Estimated by a model fitted to DFT

[surrogate r²SCAN+rVV10] P63/mmc Cd(0001) on Cmcm BaZnOS(010) (remark: this method failed a lab check: work of separation): work of separation W_sep = 0.44 J/m²
[surrogate r²SCAN+rVV10] Mo(110) with a Cu(111) overlayer: work of separation W_sep = 4.15 J/m²
[surrogate r²SCAN+rVV10] ErNiSb(110) with a BaBiO3(10-1) overlayer: work of separation W_sep = 2.87 J/m²
[surrogate r²SCAN+rVV10] CdP2(100) with a RbO(011) overlayer: work of separation W_sep = 0.36 J/m²